Calculated results with some random noise added

At the approximate hybrid DFT (HSE06) level, substitutional indium on the hafnium site complexed with a hydrogen interstitial in baddeleyite-type hafnium dioxide shows an association energy (neutral defects, positive if bound) of 5.04 eV. According to approximate hybrid DFT (HSE06), substitutional nitrogen on the phosphorus site complexed with substitutional zinc on the indium site in ZB indium(III) phosphide has an association energy (N_P⁰ + Zn_In¹⁻ -> (N_P–Zn_In)¹⁻, positive if bound) of 0.38 eV. According to approximate hybrid DFT (HSE06), substitutional carbon on the nitrogen site complexed with substitutional magnesium on the silicon site in beta-silicon nitride (remark: C_N–Mg_Si(+3) can rearrange into a lower defect; C_N–Mg_Si can rearrange into a lower defect) has a triple donor level (3+/2+) above E_v of 0.19 eV. According to approximate DFT (r2SCAN), chlorine diffusing interstitially in Al₂O₃ (aluminium oxide) in R-3c (corundum, q=-1) (remark: In r2SCAN a form with the displaced host atom further from the guest, or the host further rearranged, lies up to 0.2 eV below the lowest compact form; The r2SCAN search in 270 sites also met a path whose top is at only about 0.8 eV) has a 3D migration barrier of 1.22 eV. At the approximate hybrid DFT (HSE06) level, substitutional fluorine on the sulfur site complexed with substitutional rhenium on the molybdenum site in 2H-molybdenum(IV) sulfide in P6₃/mmc (remark: the donor level of Re_Mo is probably too deep) shows an association energy (F_S⁰ + Re_Mo⁰ -> (F_S–Re_Mo)⁰, positive if bound) of 0.9 eV. At the approximate hybrid DFT (HSE06) level, substitutional sulfur on the oxygen site complexed with substitutional zirconium on the silicon site in α-quartz silicon dioxide in P3₂21 (remark: S_O–Zr_Si(+3) may not be converged; the host may rearrange around S_O–Zr_Si(+2)) shows a triple donor level (3+/2+) above E_v of 0.44 eV. At the approximate hybrid DFT (HSE06) level, a germanium vacancy complexed with a hydrogen interstitial in rutile germanium oxide in P4₂/mnm (remark: the host may rearrange around v_Ge–H_i(+1); the host may rearrange around v_Ge–H_i(0); v_Ge–H_i can rearrange into a lower defect) shows a donor level (1+/0) above E_v of 0.97 eV. At the approximate hybrid DFT (HSE06) level, Be on Al's site next to C on As's site in zinc-blende AlAs in F-43m (remark: Be_Al–C_As(0) may not be converged) shows an acceptor level (0/1-) above E_v of 0.55 eV.